formula  symmetry  system  theory  VBM depth below vacuum [eV]
Al2As4Sr3  Pnma, No. 62  (011)-oriented surface, from the bulk band edges  ML-r2SCAN+rVV10  3.5
O7Pa2Pb2  Cc, No. 9  (13-3)-oriented surface, from the bulk band edges  ML-HSE06 hybrid DFT  6.2
CuIn2LiTe4  I-42m, No. 121  (102)-oriented surface, from the bulk band edges  ML-HSE06 hybrid DFT  5.5
MnO8Se2Ti  P-3m1, No. 164  (0001)-oriented surface, from the bulk band edges  ML-r2SCAN+U  6.6